Formula; Symmetry; Theory; Static dielectric constant ε0
Zn₅Na₃P₁₁; No. 129; ML-r2SCAN and HSE06; 12.1